Learned estimates of DFT results for known or invented materials (not simulated directly):

Ca3InSe4Br in I4/mcm
functional: ML-r2SCAN and r2SCAN+rVV10
high-frequency dielectric constant ε∞: 5.6

Bi₃Co₃Nb₂Mg in Cc, temperature: 300
functional: ML-r2SCAN+rVV10
Tr(κL)/3 of the isotopically pure material at room temperature (BTE, r2SCAN functional): 8 W/mK

Pd5B2 on ZnSe(001)
functional: ML-r²SCAN
interfacial energy: 1.0 J/m^2

NiAl(110)/BaO(001) (rock salt structure)
functional: ML-r2SCAN+rVV10
remark: this method failed a lab check
work of separation (WoS): 1.0 J/m^2

amorphous Si55Sc28Al11Ta6 oxide
functional: ML-HSE
remark: a learned potential made the glass
estimated band gap Eg including band-tail states: 5.5 eV

GaAs₁₋ₓSbₓ (x = 0.75)/MgS₀.₅Se₀.₀₆₂₅Te₀.₄₃₇₅ interface, strained to GaSb (110)
functional: ML-HSE06 + spin-orbit coupling
remark: this method failed a lab check
valence band lineup (GaAs₀.₂₅Sb₀.₇₅ measured from MgS₀.₅Se₀.₀₆₂₅Te₀.₄₃₇₅): 1.7 eV

HfGeO4 in I41/a
functional: ML-r²SCAN
static dielectric constant ε0: 16

cubic HfC(100)/rhombohedral ScAlO₃(10-14) stack, coincidence cell 2
functional: ML-r2SCAN+rVV10 with HSE06 band edges
remark: this method failed a lab check
electron injection barrier: 2.3 eV